Predictions of a model fitted to DFT (not simulated directly):

Within ML-r²SCAN+rVV10, Co5Se8 [C2/m, No. 12] is found to have a predicted band-gap energy of 0.00 eV.